Crystal & Symmetry & System & Functional & Remark & Result \\
\hline
Sr2P2S6 & P21/c & Br on S's site, in the growth that favours it most & ML-r2SCAN with HSE06 band edges & further charges may be stable & formation energy for EF in the middle of the band gap 1.57 eV \\
Ba2OBr2 & Ibam & O and Ba on each other's sites, charge: 0 & ML-r²SCAN & - & E_f (close antisite pair) 7.05 eV \\
Mg2Si5O12 & P2/c & - & ML-HSE06 & - & estimated bandgap 6.77 eV \\
amorphous Fe87N7Al6 at 3.523 g/cm³ & - & - & ML-r2SCAN+rVV10 & a learned potential made the glass & formation energy per atom (E_form) 0.38 eV per atom \\